Machine-learning estimates, not calculations

AlN, C_i migration, neutral charge state by surrogate hybrid DFT (HSE06) => migration barrier 1.89 eV
zinc-blende ZnS, Pd_i migration, neutral charge state by estimated hybrid DFT (HSE06) => migration barrier 0.65 eV
zircon-type ZrSiO4, diffusion of O-site I via O vacancies, 1- charge state by surrogate DFT (r2SCAN) => migration barrier 4.37 eV
NiSi (Pnma), Ge migration by the vacancy mechanism, orthorhombic, on Si's site, paired with a vacancy of Si by ML-predicted DFT (r2SCAN) => migration barrier 1.58 eV
Si (Fd-3m), Zn migration by the interstitial mechanism, diamond-cubic, charge +1 by estimated hybrid DFT (HSE06) => migration barrier 0.48 eV
fluorite-type CaF2, Mo_i migration, neutral charge state by surrogate DFT (r2SCAN) => migration barrier 1.46 eV
Cu2O (Pn-3m), Pd migration by the interstitial mechanism, cuprite, charge 0 by estimated hybrid DFT (HSE06) => migration barrier 0.41 eV
ordered zinc-blende InGaAs2, H_i migration, 1- charge state by surrogate hybrid DFT (HSE06) => migration barrier 0.76 eV
garnet Y3Al5O12, interstitial vanadium diffusion, 1+ charge state by ML-predicted DFT (r2SCAN) => migration barrier 0.84 eV
β-Si3N4, diffusion of N-site As via N vacancies, 1- charge state by ML-estimated DFT (r2SCAN) => migration barrier 4.82 eV
TiSi2 (Fddd), Ni migration by the vacancy mechanism, C54, on Si's site, paired with a vacancy of Si by ML-DFT (r2SCAN) => migration barrier 1.23 eV
monoclinic ZrO2, diffusion of O-site Te via O vacancies, 2+ charge state by ML-predicted hybrid DFT (HSE06) => migration barrier 2.74 eV
Si2N2O (Cmc21), Pd migration by the interstitial mechanism, orthorhombic, charge +2 by ML-estimated DFT (r2SCAN) => migration barrier 0.57 eV
La2O3 (P-3m1), Zr migration by the interstitial mechanism, hexagonal, charge +2 by ML-predicted DFT (r2SCAN) => migration barrier 1.86 eV
rhombohedral LaAlO3, W_i migration, 1+ charge state by ML-estimated DFT (r2SCAN) => migration barrier 1.69 eV
ZnTe, diffusion of Zn-site Ta via Zn vacancies, 2- charge state by surrogate DFT (r2SCAN) => migration barrier 1.58 eV
diamond-cubic C, diffusion of C-site Re via C vacancies, 1- charge state by ML-predicted hybrid DFT (HSE06) => migration barrier 8.03 eV
MgO (Fm-3m), P migration by the vacancy mechanism, rock-salt, on O's site, paired with a vacancy of O, charge -1 by estimated hybrid DFT (HSE06) => migration barrier 4.82 eV
MoS2 (P63/mmc), Ru migration by the interstitial mechanism, bulk 2H, charge 0 by ML-predicted DFT (r2SCAN) => migration barrier 1.34 eV
GaSb (F-43m), La migration by the vacancy mechanism, zinc-blende, on Ga's site, paired with a vacancy of Ga, charge +3 by ML-estimated DFT (r2SCAN) => migration barrier 2.06 eV
corundum Al2O3, diffusion of O-site P via O vacancies, 1+ charge state by estimated DFT (r2SCAN) => migration barrier 2.68 eV
bixbyite Sc2O3, Fe_i migration, 2+ charge state by surrogate DFT (r2SCAN) => migration barrier 1.39 eV
SnO2 (P42/mnm), Re migration by the vacancy mechanism, rutile, on Sn's site, paired with a vacancy of Sn, charge -3 by estimated hybrid DFT (HSE06) => migration barrier 3.63 eV
α-quartz GeO2, B_i migration, neutral charge state by ML-hybrid DFT (HSE06) => migration barrier 1.96 eV
hexagonal BN, Pd_i migration, 1+ charge state by surrogate DFT (r2SCAN) => migration barrier 0.24 eV
tetragonal SnO, W_i migration, 1+ charge state by ML-predicted DFT (r2SCAN) => migration barrier 1.13 eV
wurtzite BeO, diffusion of Be-site Ge via Be vacancies, neutral charge state by ML-predicted DFT (r2SCAN) => migration barrier 2.28 eV
Ga2O3 (C2/m), I migration by the vacancy mechanism, β-phase, on O's site, paired with a vacancy of O, charge +1 by surrogate DFT (r2SCAN) => migration barrier 3.53 eV
zircon-type HfSiO4, Pd_i migration, 1+ charge state by ML-hybrid DFT (HSE06) => migration barrier 0.4 eV
ZnSe, Lu_i migration, 1+ charge state by ML-estimated DFT (r2SCAN) => migration barrier 1.22 eV
ordered zinc-blende SiGe, Se_i migration, 2+ charge state by ML-predicted hybrid DFT (HSE06) => migration barrier 1.59 eV
GaP, diffusion of Ga-site Nb via Ga vacancies, 1- charge state by estimated hybrid DFT (HSE06) => migration barrier 2.24 eV